* orthorhombic Ti6Mn5Ga (space group Immm): ML-r2SCAN Drude plasma energy ħΩ_p 3.66 eV
* rhombohedral CdIn4As4Se (space group R3m), single Cd ↔ In site swap, charge: 0: ML-r2SCAN+rVV10 defect formation energy E_form of a closely spaced antisite pair 0.16 eV
* a-W60In8B32 (at.%): ML-r2SCAN (remark: a learned potential made the glass) ρ 15.37 g/cm^3
* interface between AlZr and amorphous zirconia, with 2 interfacial O atoms per nm²: ML-r2SCAN (remark: a learned potential made the glass) unrelaxed work of separation 3.49 J m⁻²
* trigonal La2SrSe3 (space group P-3m1), (0001) slab: ML-r2SCAN+rVV10 γ_surf 1.19 J m⁻²
* LaNiAgAl5 (space group Imm2), (100) surface: ML-r2SCAN work function Φ 4.21 eV
* monoclinic Zn4O(AsO4)2 (space group P21/c), Al dopant on a Zn site (AlZn), growth conditions giving the lowest defect formation energy: ML-r2SCAN with HSE06 band edges (remark: further charges may be stable) midgap formation energy -0.21 eV
* CsK2BP2 (space group C2/c): ML-r2SCAN+rVV10 effective hole mass 1.91 m_e
* monoclinic MgZn11Al (space group C2/m): ML-r2SCAN bulk modulus B0 82 GPa
* In0.5625Ga0.4375As/In0.6875Ga0.3125As0.6875P0.3125 heterostructure, (001) orientation, at the in-plane lattice constant of InP: ML-HSE06 + spin-orbit coupling (remark: this method failed a lab check) VBO (In0.5625Ga0.4375As − In0.6875Ga0.3125As0.6875P0.3125) 0.11 eV
* amorphous Te63Si21Nb11Zr5 oxide: ML-r2SCAN with HSE06's shift (remark: a learned potential made the glass; this method failed a lab check) predicted Tauc bandgap Eg 3.70 eV
* crystalline Bi3Re on amorphous Al2O3 with 2 O/nm² between them: ML-r2SCAN (remark: a learned potential made the glass) unrelaxed work of separation 0.90 J m⁻²
* 2L-Li3NbO3(OH): ML-r2SCAN+rVV10 (remark: this method failed a lab check) work of adhesion (Wad) 0.502 J m⁻²
* melt-quenched amorphous (SrO)0.45(GeO2)0.28(ZrO2)0.27: ML-r2SCAN with HSE06's shift (remark: a learned potential made the glass; this method failed a lab check) predicted Tauc bandgap Eg 5.19 eV
* amorphous As81Al11La8 oxide: ML-r2SCAN (remark: a learned potential made the glass) predicted band gap including tail states 3.38 eV
* melt-quenched amorphous Ge25Si45As17Te13 (at.%): ML-r2SCAN+rVV10 (remark: a learned potential made the glass) elastic modulus (E) 65 GPa
* boron phosphate (100)/tetragonal zirconia(100) interface: ML-r2SCAN+rVV10 (remark: this method failed a lab check) ideal work of separation (W_sep) 0.46 J m⁻²
* orthorhombic CaIBr (space group Pnma): ML-r2SCAN+rVV10 E_form -2.06 eV per atom
* largely disordered Au3Lu on amorphous Al2O3: ML-r2SCAN (remark: a learned potential made the glass) unrelaxed work of separation 2.11 J m⁻²
* beta-BiAsO4, O interstitial (O_i), growth conditions giving the lowest defect formation energy: ML-r2SCAN with HSE06 band edges (remark: further charges may be stable) midgap formation energy 2.54 eV
* monoclinic Pb5Se2Cl6 (space group C2/m): ML-r2SCAN+rVV10 (remark: without LO-TO splitting) highest Γ-point phonon frequency 216 cm⁻¹
* melt-quenched amorphous Ga27Se7S66 (at.%): ML-r2SCAN+rVV10 (remark: a learned potential made the glass) ρ 2.99 g/cm^3
* amorphous SiO2/HfO2 with an oxide layer of 50% Sn and 50% Sr: ML-r2SCAN (remark: a learned potential made the glass; this method failed a lab check; the HfO2 is largely crystalline) ΔVt -0.634 V
* orthorhombic Ca3Sc3Ga8 (space group Immm), (012) slab: ML-r2SCAN work function Φ 3.48 eV